None of the values below was calculated or measured; each is a machine-learned estimate of what the named method would yield. Some random noise has been added.

For the antimony-on-Si substitution at the SiGe (100) face beneath a layer of LaRh2 (remark: an idealized interface), the minimum segregation energy (interface minus semiconductor interior, at the most favourable site) expected from ML-predicted DFT (r2SCAN) is -1.0 eV.
The entry for a Co substitutional on Mg neighboring a vanadium interstitial in B1 magnesium monoxide records the ML-predicted hybrid DFT (HSE06) binding energy (positive if they attract) (between neutral defects) as 5.5 eV.
As for sulfur at an interstitial site at the interface of Ge (111) with an overlayer of TaGe2 (remark: an idealized interface), the interface segregation energy (referenced to the dopant inside the semiconductor, negative if the best interface site attracts it) with ML-predicted DFT (r2SCAN) comes out at -2.89 eV.
The ML-predicted hybrid DFT (HSE06) result for the Eb for neutral defects (positive means attraction) of Au incorporated on the Si sublattice adjacent to Sc incorporated on the Ge sublattice in zinc-blende Si0.5Ge0.5 (long-range-ordered alloy) is 1.5 eV.
Estimated film-substrate work of separation (including relaxation, with the impurity remaining on the surface where it is more stable) for a film of Ta (110) on HfO2 (001) (tetragonal zirconia type) with 10.5 atoms/nm² of hydrogen at the interface (remark: not checked against measurements) (ML-predicted DFT (r2SCAN)): about 1.2 J m-2.
For reference, the ML-predicted hybrid DFT (HSE06) binding energy (positive if they attract) (between neutral defects) for a Cl_{N}-Te_{N} pair in aluminum nitride (AlN) is -0.4 eV.
For a system consisting of the vacancy-centred B3V cluster in diamond-cubic germanium (Fd-3m) with the Fe_i defect attached, the ML-predicted hybrid DFT (HSE06) trapping energy (energy released when the neutral cluster binds one more neutral interstitial) is about 3.8 eV.
